At the ML-r2SCAN level, Cd$_3$SeO$_6$ (space group P2$_1$, No. 4) shows a mean longitudinal polar phonon of 49.0 meV.

According to ML-r2SCAN, In$_4$TiO$_8$ (space group C2/m, No. 12) has a mean longitudinal polar phonon of 65.7 meV.

At the ML-r2SCAN level, KTlBa5Nb8O26 (space group Cm) shows a mean longitudinal polar phonon of 64.5 meV.

At the ML-r2SCAN level, Ba$_4$Ta$_2$Nb$_2$TeWO$_{20}$ (space group P$\bar{1}$, No. 2) shows a mean longitudinal polar phonon of 56.0 meV.

At the ML-r2SCAN level, Ba15Sb10Te3Se2O45 (space group Cc) shows a mean longitudinal polar phonon of 42.6 meV.

According to ML-r2SCAN, NaInS$_2$ (space group R$\bar{3}$c, No. 167) has a mean longitudinal polar phonon of 36.3 meV.

According to ML-r2SCAN, cadmium metatantalate (space group Cm, No. 8) has a mean longitudinal polar phonon of 72.0 meV.

At the ML-r2SCAN level, NaMgP (space group P4/nmm) shows a mean longitudinal polar phonon of 30.4 meV.

According to ML-r²SCAN+rVV10 and r²SCAN, CrTeAt (space group I4$_1$md, No. 109) has a mean longitudinal polar phonon of 19.9 meV.

At the ML-r2SCAN level, Li$_3$Ag(NO$_3$)$_4$ (space group R32, No. 155) shows a mean longitudinal polar phonon of 39.9 meV.

According to ML-r2SCAN, Li$_4$In$_{10}$Tc$_8$Mo$_3$O$_{42}$ (space group C2/m, No. 12) has a mean longitudinal polar phonon of 63.5 meV.

At the ML-r2SCAN level, Lu$_6$In$_5$BO$_{18}$ (space group Cm, No. 8) shows a mean longitudinal polar phonon of 60.4 meV.

At the ML-r2SCAN level, BaAg(SO$_4$)$_2$ (space group C2/m, No. 12) shows a mean longitudinal polar phonon of 33.7 meV.

According to ML-r²SCAN+rVV10 and r²SCAN, K$_2$Si$_2$Se$_5$S (space group C2/c, No. 15) has a mean longitudinal polar phonon of 20.4 meV.

According to ML-r2SCAN, Pb$_3$(B$_3$O$_7$)(NO$_3$) (space group Pnma, No. 62) has a mean longitudinal polar phonon of 35.2 meV.

According to ML-r2SCAN, lanthanum yttriate (space group R$\bar{3}$, No. 148) has a mean longitudinal polar phonon of 68.1 meV.

At the ML-r²SCAN+rVV10 and r²SCAN level, LaAuS2 (space group Pmn21) shows a mean longitudinal polar phonon of 26.0 meV.

At the ML-r2SCAN level, Zn2VReO8 (space group C2) shows a mean longitudinal polar phonon of 54.4 meV.

According to ML-r²SCAN+rVV10 and r²SCAN, LiGe(NH2)3 (space group P21/c) has a mean longitudinal polar phonon of 58.4 meV.

At the ML-r²SCAN+rVV10 and r²SCAN level, K$_4$PdSi$_2$O$_8$ (space group P3, No. 143) shows a mean longitudinal polar phonon of 43.8 meV.

According to ML-r²SCAN+rVV10 and r²SCAN, In$_7$GaP$_8$ (space group F$\bar{4}$3m, No. 216) has a mean longitudinal polar phonon of 43.0 meV.

According to ML-r2SCAN, KCa$_4$(BO$_3$)$_3$ (space group C2/m, No. 12) has a mean longitudinal polar phonon of 55.6 meV.

At the ML-r²SCAN+rVV10 and r²SCAN level, AgGa3P2Te2 (space group P63mc) shows a mean longitudinal polar phonon of 31.1 meV.

At the ML-r²SCAN+rVV10 and r²SCAN level, K$_4$PdAs$_2$S$_8$ (space group P$\bar{1}$, No. 2) shows a mean longitudinal polar phonon of 22.0 meV.